Surrogate-model predictions

Se on O's site next to Ta on Hf's site in monoclinic HfO2 (P21/c) was studied in estimated HSE06 (remark: shallow levels aren't counted), where its (+3/+1) level measured from the valence band maximum equals 1.56 eV.

Within ML-estimated HSE06, Cd_Si–V_Si pair [-2] in 3C-SiC is found to have a migration barrier of 4.2 eV.